Surrogate-model predictions

{"formula": "hexagonal palladium silicide (10-10)/tetragonal Nb5Se4(100) interface", "xc": "estimated r2SCAN+rVV10", "interface separation energy [J m⁻²]": 1.07}
{"formula": "tetragonal Ir3Si(101)/orthorhombic Pd3S(001) interface", "xc": "estimated r2SCAN+rVV10", "interface separation energy [J m⁻²]": 2.89}
{"formula": "tetragonal Cu2ZnSiTe4(103)/hexagonal aluminum nitride (0001)A interface", "xc": "estimated r2SCAN+rVV10", "interface separation energy [J m⁻²]": 1.12}
{"formula": "cubic iridium(110)/cubic BaNbO3(111) interface", "xc": "estimated r2SCAN+rVV10", "interface separation energy [J m⁻²]": 4.01}
{"formula": "hexagonal manganese arsenide (10-10)/trigonal lanthanum oxide (01-11) interface", "xc": "estimated r2SCAN+rVV10", "remark": "this method failed a lab check: work of separation", "interface separation energy [J m⁻²]": 0.78}
{"formula": "orthorhombic platinum digermanide (110)/cubic rhodium silicide (100) interface", "xc": "estimated r2SCAN+rVV10", "interface separation energy [J m⁻²]": 1.8}
{"formula": "monoclinic lanthanum tantalate (001)/orthorhombic iron diarsenide (010) interface", "xc": "estimated r2SCAN+rVV10", "interface separation energy [J m⁻²]": 0.49}
{"formula": "Pm-3m SrTl(100) on Imm2 Cu2SnTe3(010)", "xc": "estimated r2SCAN+rVV10", "interface separation energy [J m⁻²]": 1.78}
{"formula": "orthorhombic hafnium pentatelluride (021)/hexagonal ThNi2(10-11) interface", "xc": "estimated r2SCAN+rVV10", "interface separation energy [J m⁻²]": 2.14}
{"formula": "monoclinic Nb6C5(11-1)/cubic TbHg(111) interface", "xc": "estimated r2SCAN+rVV10", "interface separation energy [J m⁻²]": 3.19}
{"formula": "rhombohedral cesium dichloroiodide (01-12)/trigonal BaMg2Bi2(0001) interface", "xc": "estimated r2SCAN+rVV10", "interface separation energy [J m⁻²]": 0.31}
{"formula": "tetragonal NbRu(110)/cubic cobalt monosilicide (100) interface", "xc": "estimated r2SCAN+rVV10", "interface separation energy [J m⁻²]": 4.52}
{"formula": "P21/c MoO2(10-1) on I41/amd ScPO4(110)", "xc": "estimated r2SCAN+rVV10", "remark": "this method failed a lab check: work of separation", "interface separation energy [J m⁻²]": 0.87}
{"formula": "hexagonal yttrium diboride (10-10)/cubic platinum(110) interface", "xc": "estimated r2SCAN+rVV10", "interface separation energy [J m⁻²]": 6.1}
{"formula": "cubic MgPd(100)/tetragonal magnesium fluoride (110) interface", "xc": "estimated r2SCAN+rVV10", "remark": "this method failed a lab check: work of separation", "interface separation energy [J m⁻²]": 0.89}
{"formula": "I4/mcm Mo5Si3(110) on Fm-3m K2PdCl6(110)", "xc": "estimated r2SCAN+rVV10", "remark": "this method failed a lab check: work of separation", "interface separation energy [J m⁻²]": 2.2}
{"formula": "P63/mmc Ti(10-10) on P63/mmc MoTe2(0001)", "xc": "estimated r2SCAN+rVV10", "remark": "this method failed a lab check: work of separation", "interface separation energy [J m⁻²]": 1.6}
{"formula": "P63/mmc Mg(10-10) on Fm-3m KCl(100)", "xc": "estimated r2SCAN+rVV10", "remark": "this method failed a lab check: work of separation", "interface separation energy [J m⁻²]": 0.21}
{"formula": "P6/mmm NbB2(0001) on F-43m ScAuSn(110)", "xc": "estimated r2SCAN+rVV10", "remark": "this method failed a lab check: work of separation", "interface separation energy [J m⁻²]": 3.54}
{"formula": "cubic lanthanum bismuthide (100)/cubic boron arsenide (100) interface", "xc": "estimated r2SCAN+rVV10", "remark": "this method failed a lab check: work of separation", "interface separation energy [J m⁻²]": 1.37}
{"formula": "Fm-3m AgCl(100) on Fm-3m LiF(100)", "xc": "estimated r2SCAN+rVV10", "interface separation energy [J m⁻²]": 0.33}
{"formula": "orthorhombic titanium monosilicide (001)/hexagonal zinc sulfide (0001)A interface", "xc": "estimated r2SCAN+rVV10", "remark": "this method failed a lab check: work of separation", "interface separation energy [J m⁻²]": 1.53}
{"formula": "P63/mmc Ti3Al(0001) on P42/n Nb3Si(110)", "xc": "estimated r2SCAN+rVV10", "interface separation energy [J m⁻²]": 4.35}
{"formula": "cubic zirconium carbide (100)/hexagonal ytterbium disilicide (11-20) interface", "xc": "estimated r2SCAN+rVV10", "interface separation energy [J m⁻²]": 1.69}
{"formula": "tetragonal titanium hydride (101)/trigonal CaCd2Sb2(0001) interface", "xc": "estimated r2SCAN+rVV10", "remark": "this method failed a lab check: work of separation", "interface separation energy [J m⁻²]": 0.88}
{"formula": "cubic thorium monophosphide (100)/orthorhombic praseodymium scandate (101) interface", "xc": "estimated r2SCAN+rVV10", "remark": "this method failed a lab check: work of separation", "interface separation energy [J m⁻²]": 1.69}
{"formula": "P-6m2 WC(10-10) on Pm-3m TiRe(100)", "xc": "estimated r2SCAN+rVV10", "interface separation energy [J m⁻²]": 5.88}
{"formula": "tetragonal hafnium germanate (001)/tetragonal copper zinc germanium sulfide (001) interface", "xc": "estimated r2SCAN+rVV10", "interface separation energy [J m⁻²]": 0.41}
{"formula": "rhombohedral titanium(III) oxide (0001)/cubic yttrium dodecaboride (111) interface", "xc": "estimated r2SCAN+rVV10", "interface separation energy [J m⁻²]": 2.87}
{"formula": "orthorhombic barium iodide (100)/orthorhombic zirconia(110) interface", "xc": "estimated r2SCAN+rVV10", "interface separation energy [J m⁻²]": 0.48}
{"formula": "interface between molybdenum(110) and C54-type titanium disilicide (111)", "xc": "estimated r2SCAN+rVV10", "remark": "this method has passed no lab check, and failed one on pairs that react", "work of interfacial separation per unit area [J m⁻²]": 3.84}
{"formula": "orthorhombic Ti6Ge5(010)/orthorhombic Y3Ge4(001) interface", "xc": "estimated r2SCAN+rVV10", "interface separation energy [J m⁻²]": 2.05}